formula, space group, functional, Pugh ratio (K/G)
Nb2AsSe2, P63/mmc, ML-r²SCAN, 1.67
Ra3P2S8, #164, ML-r2SCAN+rVV10, 1.91
Al2Hf2O7, #227, ML-r²SCAN, 1.90
ScFe4S12, #204, ML-r²SCAN, 1.41
UOs4Sb12, #204, ML-r²SCAN, 1.71
Sr2CN, #123, ML-r²SCAN, 2.08
CsLaZrSe6, Cc, ML-r2SCAN+rVV10, 2.06
Mg2Zn5Cu6Ag5Pd6, Cmmm, ML-r²SCAN, 3.13